Q: What does ML-HSE06 with spin–orbit coupling give for the aluminum phosphide–In0.8125Ga0.1875P heterointerface, coherently strained to (001)-oriented In0.6875Ga0.3125P (remark: this method failed a lab check)?
A: The ΔEc (In0.8125Ga0.1875P relative to AlP) is 0.16 eV.